# A fitted model's guesses (not simulated directly)

Formula  Space group  Method  Remark  Highest Γ-point phonon frequency [cm-1]
K₂O₆TeTh  No. 225  ML-r2SCAN meta-GGA  without LO-TO splitting  803
Li₂MgSnTe₄  No. 3  ML-r2SCAN+rVV10  without LO-TO splitting  329